Machine-learning estimates, not calculations

{"compound": "LaMg2(111) (Fd-3m) with a Zr(10-11) (P6_3/mmc) overlayer", "method": "ML-r2SCAN+rVV10", "separation work [J/m^2]": 2.35}
{"compound": "Fm-3m LaH2(111) on Fm-3m Au(100)", "method": "ML-r2SCAN+rVV10", "separation work [J/m^2]": 2.43}
{"compound": "Ru7B3(0001) (P6_3mc) with a Nb3Sn(111) (Pm-3n) overlayer", "method": "ML-r2SCAN+rVV10", "separation work [J/m^2]": 5.46}
{"compound": "LiBr(100) (Fm-3m) with a SrO2(001) (I4/mmm) overlayer", "method": "ML-r2SCAN+rVV10", "separation work [J/m^2]": 0.28}
{"compound": "GaP(100) (F-43m) with a La2Sn2O7(100) (Fd-3m) overlayer", "method": "ML-r2SCAN+rVV10", "separation work [J/m^2]": 2.79}
{"compound": "CaZnF4(001) (I4_1/a) with a Pd7Se4(100) (P2_12_12) overlayer", "method": "ML-r2SCAN+rVV10", "remark": "this method failed a lab check: work of separation", "separation work [J/m^2]": 0.54}
{"compound": "PtSe2(0001) (P-3m1) with a PtAl(100) (P2_13) overlayer", "method": "ML-r2SCAN+rVV10", "separation work [J/m^2]": 0.93}
{"compound": "CoB(001) (Pnma) with a PtGe(001) (Pnma) overlayer", "method": "ML-r2SCAN+rVV10", "separation work [J/m^2]": 3.25}
{"compound": "DyH2(111) (Fm-3m) with a TaN(100) (Fm-3m) overlayer", "method": "ML-r2SCAN+rVV10", "separation work [J/m^2]": 2.22}
{"compound": "Im-3m V(110) on P63/mmc MnTe(0001)", "method": "ML-r2SCAN+rVV10", "remark": "this method failed a lab check: work of separation", "separation work [J/m^2]": 2}
{"compound": "SrNb2O6(010) (P2_1/c) with an YbIn(110) (Pm-3m) overlayer", "method": "ML-r2SCAN+rVV10", "remark": "this method failed a lab check: work of separation", "separation work [J/m^2]": 1.41}
{"compound": "P6222 TaGe2(0001) on P-421m BaSe3(100)", "method": "ML-r2SCAN+rVV10", "remark": "this method failed a lab check: work of separation", "separation work [J/m^2]": 1.66}
{"compound": "Sr2ZnN2(110) (I4/mmm) with an Os(0001) (P6_3/mmc) overlayer", "method": "ML-r2SCAN+rVV10", "remark": "this method failed a lab check: work of separation", "separation work [J/m^2]": 1.95}
{"compound": "Ta2AlC(0001) (P6_3/mmc) with a MoC(10-10) (P-6m2) overlayer", "method": "ML-r2SCAN+rVV10", "separation work [J/m^2]": 6.15}
{"compound": "CoAl(110) in contact with SrMoO4(112) (scheelite structure)", "method": "ML-r2SCAN+rVV10", "remark": "this method failed a lab check: a work of adhesion's change between two substrates", "ideal work of separation (W_sep) [J/m^2]": 0.87}
{"compound": "BiVO4(010) (Pbcn) with a LuNbO4(010) (C2/c) overlayer", "method": "ML-r2SCAN+rVV10", "separation work [J/m^2]": 1.62}